# Surrogate-model predictions for real and hypothetical materials (not simulated directly)

## SrCa2Mg in P4mm, neutral Sr vacancy, Sr-rich
ML-DFT-r2SCAN results
formation energy: 1.26 eV

## WIr₃ on top of c-BN (001)
ML-r2SCAN with HSE06 band edges results
remark: this method failed a lab check
electron barrier height: 3.48 eV

## BaAlZn2 in P4/mmm
ML-DFT-r2SCAN results
estimated energy band gap: 0.00 eV

## Ag1 Ge2 Nb4 Rb1 S20 in P1
ML-HSEsol results
electronic part of the relative permittivity (ε_el): 5.53

## β-Al₀.₂₅In₀.₅Ga₁.₂₅O₃/β-Al₁.₂₅In₀.₅Y₀.₂₅O₃, strained to β-Al₀.₅In₀.₂₅Ga₁.₂₅O₃ (2̄01)
an ML model of a dielectric-dependent hybrid with spin–orbit coupling results
remark: this method failed a lab check
VBM of β-Al₀.₂₅In₀.₅Ga₁.₂₅O₃ relative to β-Al₁.₂₅In₀.₅Y₀.₂₅O₃: 0.37 eV

## Bi3 O7 Sc2 Zr10 in R3̄
ML-DFT-r2SCAN results
enthalpy of formation: -1.99 eV/atom

## N2 Pt1 Sr2 in I4/mmm
ML-DFT-r2SCAN results
incompressibility: 78 GPa

## BaGa2Te2S2 in Cccm, at 300 K
ML-r2SCAN+rVV10 results
lattice thermal conductivity κ_l in the absence of isotopic disorder: 1.91 W/(m K)

## glassy Al₇Se₅₈S₃₅
ML-r2SCAN+rVV10 results
remark: a learned potential made the glass
energy of formation ΔE_f: -0.04 eV/atom

## Ir (001) deposited on NiSi₂ (110)
ML-r2SCAN+rVV10 results
remark: this method failed a lab check
interface separation energy: 5.04 J m⁻²

## ZrCu2Si2 in I4/mmm, Cu and Si on each other's sites, charge: 0
ML-DFT-r2SCAN results
site-exchange energy for two neighboring atoms: 1.44 eV

## Ba1 Bi1 I1 K2 Se3 in P2₁/m
ML-DFT-HSE06 results
estimated energy band gap: 2.37 eV

## Ga1 Rh1 S3 in Pnma
ML-DFT-HSE06 results
electronic part of the relative permittivity (ε_el): 7.17

## bilayer AlTe
ML-r2SCAN+rVV10 results
remark: this method failed a lab check
separation energy per unit area: 0.215 J m⁻²

## In0.875Ga0.125As0.875Sb0.125/Al0.625Ga0.375As0.25Sb0.75 on ZnTe(001)
ML-HSE06 with spin–orbit coupling results
remark: this method failed a lab check
CBM of Al₀.₆₂₅Ga₀.₃₇₅As₀.₂₅Sb₀.₇₅ relative to In₀.₈₇₅Ga₀.₁₂₅As₀.₈₇₅Sb₀.₁₂₅: 1.29 eV

## Ge2AsS2 in C2/m
ML-optB86b-vdW results
enthalpy of formation: -0.16 eV/atom

## Rb4BeP2 in R-3m
ML-DFT-r2SCAN results
hole effective mass m_p*: 3.7 mₑ

## Ba2 F18 Ni7 in P4₂/m
ML-r2SCAN+U results
incompressibility: 88 GPa

## In4 Sn1 Ti5 (111) in P4/mmm
ML-DFT-r2SCAN results
electron work function: 4.17 eV

## Nb4 O18 Sn1 Sr6 (101̄4) in R3̄m, from the bulk band edges
ML-DFT-HSE06 results
ionization energy: 6.24 eV

## S2 Sc2 Te1 in Immm, Liᵢ
an ML model of the study of a defect (r2SCAN+rVV10, against HSE06's band edges) results
remark: further charges may be stable
formation energy of the defect with the Fermi level at mid-gap, under growth conditions that favour it: -0.43 eV

## Ce1 F1 N5 O29 Zr10 in P1
ML-DFT-r2SCAN results
electronic contribution to the dielectric constant from r2SCAN: 4.65

## TbAs (100) (Fm3̄m)/NbIr (110) (P4/mmm) interface
ML-r2SCAN+rVV10 results
remark: this method failed a lab check
work of separation per unit area: 2.62 J m⁻²

## SrZn7O8 in P3m1, interstitial H
an ML model of the study of a defect (r2SCAN+rVV10, against HSE06's band edges, with one trapped carrier's self-interaction removed) results
remark: further charges may be stable
formation energy of the defect with the Fermi level at mid-gap, under growth conditions that favour it: 0.09 eV